a film of tetragonal TiAl3(001) on cubic CdSe(110) was studied in ML-r2SCAN+rVV10 with HSE06 band edges (remark: this method failed a lab check), where its electron barrier height equals -0.3 eV. a film of hexagonal Yb3Si5(10-10) on zircon-type ZrSiO4(110) was studied in ML-r2SCAN+rVV10 with HSE06 band edges (remark: this method failed a lab check), where its electron barrier height equals 1.4 eV. Within ML-r2SCAN+rVV10 with HSE06 band edges, a film of hexagonal MnBi(10-10) on rhombohedral GeSb2Te4(0001) (remark: this method failed a lab check) is found to have an electron barrier height of -0.1 eV. a film of rhombohedral PtTe(0001) on hexagonal MoS2(0001) was studied in ML-r2SCAN+rVV10 with HSE06 band edges (remark: this method failed a lab check), where its electron barrier height equals 0.6 eV. Within ML-r2SCAN+rVV10 with HSE06 band edges, P4/mmm TiAl(110) on Fm-3m PbSe(100) (remark: this method failed a lab check) is found to have an electron barrier height of -0.2 eV. Within ML-r2SCAN+rVV10 with HSE06 band edges, a film of face-centered cubic Al(110) on C54 RuAl2(101) (remark: this method failed a lab check) is found to have an electron barrier height of 0.7 eV. a film of hexagonal BaAg5(11-21) on cubic CrN(100) was studied in ML-r2SCAN+rVV10 with HSE06 band edges (remark: this method failed a lab check), where its electron barrier height equals 0.4 eV. Within ML-r2SCAN+rVV10 with HSE06 band edges, a film of rutile-type IrO2(110) on monoclinic Al2O3(100) (remark: this method failed a lab check) is found to have an electron barrier height of 4.1 eV.